Task: estimate the ML-DFT-r2SCAN result for antimony in tungsten at 850 K.
Answer: intergranular segregation free energy -1.80 eV

Q: What does ML-DFT-r2SCAN give for SrSc2GeO6(110) surface (P21/c)?
A: The IP is 5.75 eV.

Task: estimate the ML-r2SCAN+rVV10 with HSE06 band edges result for monolayer PtSe2 contacted by Tl(10-10) (remark: this method failed a lab check).
Answer: Schottky barrier Φn 0.62 eV

Q: What does ML-DFT-r2SCAN give for Y7Zr5Ga10Pt14 (P4332) (remark: without LO-TO splitting)?
A: The highest phonon wavenumber at q = 0 (without LO–TO splitting) is 247 cm^-1.